# Surrogate-model predictions (not first-principles results)

MnO48W7Y16 in P1 was studied in ML-r2SCAN meta-GGA, where its electron effective mass equals 15 m_0.

an In/c-BN(110) stack was studied in ML-r2SCAN with HSE06 band edges (remark: this method failed a lab check), where its Ec − EF at the interface equals 2.0 eV.

rock salt-structured ZrC(001) covered by Ni(001) was studied in ML-r2SCAN+rVV10 (remark: this method failed a lab check), where its W_sep equals 3.3 J m⁻².

IrNi2Sc in P4/mmm was studied in ML-r2SCAN meta-GGA, where its ρ(300 K) equals 15 uOhm cm.